Estimates for ideal, clean interfaces

Q: What does surrogate r2SCAN+rVV10 give for cubic HfRu(111) on a hexagonal Al5C3N(0001) substrate (remark: this method failed a lab check: work of separation)?
A: The ideal work of separation (W_sep) is 2.45 J/m^2.